These calculated values have been blurred a little, so none is exact.

For the conduction band offset (PbFI relative to WS2) of PbFI/WS2 bilayer, approximate r2SCAN+rVV10 with HSE06 band edges yields -0.42 eV.
With the approximate HSE functional, the binding energy (positive means attraction) for Fermi level at the conduction band minimum for C on As's site next to interstitial H in cubic BAs (F-43m) works out to about 0.6 eV.
Within the approximate r²SCAN approximation, the work of adhesion Wad for rigid separation for amorphous SiO2 covered by Be (remark: a learned potential made the glass) takes the value about 1.5 J m⁻².
Approximate HSE | As_{B}–Si_{B} in cubic boron arsenide (F-43m) | charge-state transition level (0/-) under the CBM | -0.3 eV
Turning to Be_{Si}–F_{i} in 4H-silicon carbide (remark: Be_Si–F_i can rearrange into a lower defect), the approximate HSE binding energy (positive means attraction) for neutral pair from neutral constituents amounts to about 4.55 eV.
In approximate HSE, the 3D migration barrier associated with vacancy-assisted diffusion of substitutional Se on As sites in gallium arsenide (F-43m, zinc-blende, +2 charge state) (remark: The guest and the vacancy have formal charges of one sign, so they may repel, and be kept together only by the definition) is 2.03 eV.
This section concerns the P-on-As substitutional defect at the interface of AlAs on (001)-oriented GaAs (1.56×10¹⁴ atoms/cm²), whose bulk-to-interface segregation energy ΔE_seg (GaAs bulk reference) in approximate HSE is -0.1 eV.
Based on approximate r²SCAN, the partition energy ΔE_part (Si0.5Ge0.5 − Si) for S in place of Ge or Si at the interface of Si0.5Ge0.5 on Si(001) (1.69×10¹⁴ per cm²) (remark: the alloy is an ordered stand-in) is estimated at 0.08 eV.
Approximate r²SCAN 3D migration barrier for vacancy-assisted diffusion of substitutional F on O sites in tin dioxide (P42/mnm, rutile, +1 charge state) (remark: The lowest form has the vacancy as far from the guest as the definition allows, so they may repel, and be kept together only by the definition; In r2SCAN, at the highest saddle, a mostly filled level lies 0.13 eV above the host's conduction edge, so with that method's gap the defect may not hold this charge there): 2.3 eV.
As for the O interstitial at the interface between Si0.5Ge0.5 and the Si(001) substrate (0.84×10¹⁴ atoms/cm²) (remark: the alloy is an ordered stand-in), the shift in band alignment of Si0.5Ge0.5 with respect to silicon with approximate r²SCAN comes out at 0.01 eV.
Applied to Fm-3m NaBr(100) on F-43m InP(100), approximate r2SCAN+rVV10 with HSE06 band edges gives the conduction band offset (NaBr relative to InP) as about 1.56 eV.
Going by approximate r²SCAN, the acceptor ionization energy (0/-) for Ga_{Al}–V_{Al} in alpha-alumina (R-3c) (remark: Ga_Al–v_Al can rearrange into a lower defect) should be 0.4 eV.
Applied to Cd on Ga's site next to P on N's site in wurtzite GaN (P63mc) (remark: Cd_Ga–P_N can rearrange into a lower defect), approximate HSE gives the binding energy (positive means attraction) for neutral pair from neutral constituents as about 1.1 eV.
Applied to Sb substituting for Ge in plane 3 (site 4, 2 Ge and 2 Si neighbors) at the a-Ti0.33(Si,Ge)0.67/Si0.5Ge0.5 interface, sample 1, approximate r2SCAN (VASP, relaxed, spin orbit: False) gives the dopant segregation energy referenced to the bulk as -0.64 eV.
Based on approximate r²SCAN, the work of adhesion Wad for rigid separation for amorphous HfSiO4 covered by crystalline ZrN (remark: a learned potential made the glass) is estimated at about 1.57 J m⁻².
